{"compound": "Fm-3m Cu(110) on P63/mmc V2GaC(0001)", "method": "ML-r2SCAN+rVV10", "remark": "this method failed a lab check", "work of interfacial separation [J m⁻²]": 4.14}
{"compound": "cubic NaCl(100) on a rhombohedral NiTiO₃(101̄1) substrate", "method": "ML-r2SCAN+rVV10", "remark": "this method failed a lab check", "work of interfacial separation [J m⁻²]": 0.53}
{"compound": "P63/m Ba4Ta2O9(10-12) on P63mc MoN(11-20)", "method": "ML-r2SCAN+rVV10", "remark": "this method failed a lab check", "work of interfacial separation [J m⁻²]": 1.47}
{"compound": "monoclinic NbSb₂(001) on a monoclinic As₂Te₃(001) substrate", "method": "ML-r2SCAN+rVV10", "remark": "this method failed a lab check", "work of interfacial separation [J m⁻²]": 1.88}
{"compound": "orthorhombic Rb₂PtS₂(011) on a monoclinic As₂Te₃(001) substrate", "method": "ML-r2SCAN+rVV10", "remark": "this method failed a lab check", "work of interfacial separation [J m⁻²]": 0.38}
{"compound": "body-centered cubic Na(100) on a rhombohedral Bi₂Se₃(0001) substrate", "method": "ML-r2SCAN+rVV10", "remark": "this method failed a lab check", "work of interfacial separation [J m⁻²]": 0.96}
{"compound": "Fm-3m LiI(100) on F-43m GaAs(110)", "method": "ML-r2SCAN+rVV10", "remark": "this method failed a lab check", "work of interfacial separation [J m⁻²]": 0.31}
{"compound": "tetragonal SrHBr(001) on a tetragonal PbTiO₃(100) substrate", "method": "ML-r2SCAN+rVV10", "remark": "this method failed a lab check", "work of interfacial separation [J m⁻²]": 0.41}
{"compound": "half-Heusler TaRuSb(110) on a tetragonal CuAlS₂(110) substrate", "method": "ML-r2SCAN+rVV10", "remark": "this method failed a lab check", "work of interfacial separation [J m⁻²]": 1.55}
{"compound": "Pm-3m LaMg(100) on Pnma CaMnO3(010)", "method": "ML-r2SCAN+rVV10", "remark": "this method failed a lab check", "work of interfacial separation [J m⁻²]": 5.81}
{"compound": "Fm-3m NaBr(100) on P-4m2 InGaSb2(100) [zincblende (110)], fit 2", "method": "ML-r2SCAN+rVV10", "remark": "this method failed a lab check", "work of interfacial separation [J m⁻²]": 0.21}
{"compound": "Fm-3m LiF(100) on Fd-3m MgAl2O4(110)", "method": "ML-r2SCAN+rVV10", "remark": "this method failed a lab check", "work of interfacial separation [J m⁻²]": 0.75}